(100)-oriented As2Co2O8Sr surface [I41cd, tetragonal] | ML-r2SCAN meta-GGA | r2SCAN-calculated hydrogen adsorption energy ΔE_H: -0.4 eV
AgPdSb4 [P21/c, monoclinic] | ML-r2SCAN meta-GGA | rigidity modulus: 30 GPa